{"compound": "amorphous As0.13Te0.87", "method": "ML-HSE06", "remark": "a learned potential made the glass", "estimated band gap excluding tail states [eV]": 1.13}
{"compound": "amorphous Ge0.06Si0.19As0.28Se0.47", "method": "ML-r²SCAN+D3", "remark": "a learned potential made the glass", "estimated band gap excluding tail states [eV]": 1.81}
{"compound": "amorphous Si53Sb8Te23S16", "method": "ML-HSE06", "remark": "a learned potential made the glass", "estimated band gap excluding tail states [eV]": 1.81}
{"compound": "amorphous Si10Sb4Se86", "method": "ML-HSE06", "remark": "a learned potential made the glass", "estimated band gap excluding tail states [eV]": 2.22}
{"compound": "amorphous As34S47Te19", "method": "ML-HSE06", "remark": "a learned potential made the glass", "estimated band gap excluding tail states [eV]": 2.04}
{"compound": "amorphous silicon magnesium strontium oxynitride (Mg/(Si+Mg+Sr) = 0.37, Sr/(Si+Mg+Sr) = 0.04, N/(N+O) = 0.28)", "method": "ML-HSE06", "remark": "a learned potential made the glass", "estimated band gap including tail states [eV]": 4.33}
{"compound": "amorphous Si0.8Al0.15Sr0.05O1.88", "method": "ML-HSE06", "remark": "a learned potential made the glass", "estimated band gap including tail states [eV]": 5.87}
{"compound": "amorphous Al79Si21 oxynitride with 33% N", "method": "ML-r2SCAN", "remark": "a learned potential made the glass", "estimated band gap including tail states [eV]": 3.21}
{"compound": "amorphous Ge0.19Si0.11Sb0.19Se0.51", "method": "ML-HSE06", "remark": "a learned potential made the glass", "estimated band gap excluding tail states [eV]": 1.87}
{"compound": "amorphous Al0.78Sc0.15Si0.07O1.53", "method": "ML-HSE06", "remark": "a learned potential made the glass", "estimated band gap including tail states [eV]": 5.40}
{"compound": "amorphous Si0.14As0.22Sb0.15Te0.33Se0.16", "method": "ML-HSE06", "remark": "a learned potential made the glass", "estimated band gap excluding tail states [eV]": 1.68}
{"compound": "amorphous La0.6Al0.31Si0.09O1.545", "method": "ML-r2SCAN", "remark": "a learned potential made the glass", "estimated band gap including tail states [eV]": 4.12}
{"compound": "amorphous Ge0.18As0.43S0.39", "method": "ML-r²SCAN+D3", "remark": "a learned potential made the glass", "estimated band gap excluding tail states [eV]": 1.69}
{"compound": "amorphous Si0.11As0.27Sb0.18Se0.05S0.39", "method": "ML-HSE06", "remark": "a learned potential made the glass", "estimated band gap excluding tail states [eV]": 2.17}
{"compound": "amorphous silicon magnesium oxynitride (Mg/(Si+Mg) = 0.44, N/(N+O) = 0.1)", "method": "ML-HSE06", "remark": "a learned potential made the glass", "estimated band gap including tail states [eV]": 4.66}
{"compound": "amorphous tantalum silicon aluminum oxynitride (Si/(Ta+Si+Al) = 0.35, Al/(Ta+Si+Al) = 0.29, N/(N+O) = 0.37)", "method": "ML-HSE06", "remark": "a learned potential made the glass", "estimated band gap including tail states [eV]": 3.45}
{"compound": "amorphous As0.21Sb0.18Se0.61", "method": "ML-HSE06", "remark": "a learned potential made the glass", "estimated band gap excluding tail states [eV]": 1.96}
{"compound": "amorphous As oxynitride with 28% N", "method": "ML-r2SCAN", "remark": "a learned potential made the glass", "estimated band gap including tail states [eV]": 2.41}
{"compound": "amorphous Si0.09As0.13Te0.18S0.6", "method": "ML-HSE06", "remark": "a learned potential made the glass", "estimated band gap excluding tail states [eV]": 2.19}
{"compound": "amorphous silicon titanium scandium oxynitride (Ti/(Si+Ti+Sc) = 0.37, Sc/(Si+Ti+Sc) = 0.07, N/(N+O) = 0.19)", "method": "ML-HSE06", "remark": "a learned potential made the glass", "estimated band gap including tail states [eV]": 3.32}
{"compound": "amorphous silicon titanium lanthanum oxynitride (Ti/(Si+Ti+La) = 0.16, La/(Si+Ti+La) = 0.08, N/(N+O) = 0.17)", "method": "ML-HSE06", "remark": "a learned potential made the glass", "estimated band gap including tail states [eV]": 3.55}
{"compound": "amorphous aluminum silicon lanthanum oxynitride (Si/(Al+Si+La) = 0.37, La/(Al+Si+La) = 0.06, N/(N+O) = 0.13)", "method": "ML-r2SCAN", "remark": "a learned potential made the glass", "estimated band gap including tail states [eV]": 3.54}
{"compound": "non-crystalline Si-Al-Ta-O (cation ratio Si:Al:Ta = 77:19:4)", "method": "ML-HSE06", "remark": "a learned potential made the glass", "estimated band gap including tail states [eV]": 5.68}
{"compound": "amorphous Ge14S44Se42", "method": "ML-HSE06", "remark": "a learned potential made the glass", "estimated band gap excluding tail states [eV]": 2.70}
{"compound": "amorphous Si0.69Y0.23Ti0.08O1.885", "method": "ML-HSE06", "remark": "a learned potential made the glass", "estimated band gap including tail states [eV]": 4.89}
{"compound": "amorphous Si0.45Ta0.43Sr0.12O2.095", "method": "ML-r2SCAN", "remark": "a learned potential made the glass", "estimated band gap including tail states [eV]": 3.92}
{"compound": "amorphous Ge0.24As0.53Te0.23", "method": "ML-r²SCAN+D3", "remark": "a learned potential made the glass", "estimated band gap excluding tail states [eV]": 1.14}
{"compound": "amorphous Ge0.46Si0.13As0.09Te0.32", "method": "ML-r²SCAN+D3", "remark": "a learned potential made the glass", "estimated band gap excluding tail states [eV]": 1.10}
{"compound": "amorphous Ga58La39Sc3 oxide", "method": "ML-r2SCAN", "remark": "a learned potential made the glass", "estimated band gap including tail states [eV]": 3.69}
{"compound": "amorphous Si0.74Mg0.26O1.74", "method": "ML-r2SCAN", "remark": "a learned potential made the glass", "estimated band gap including tail states [eV]": 4.45}
{"compound": "amorphous Mg0.92Sr0.08O", "method": "ML-r2SCAN", "remark": "a learned potential made the glass", "estimated band gap including tail states [eV]": 3.27}
{"compound": "amorphous Sb10Ga5Te42Se43", "method": "ML-HSE06", "remark": "a learned potential made the glass", "estimated band gap excluding tail states [eV]": 1.35}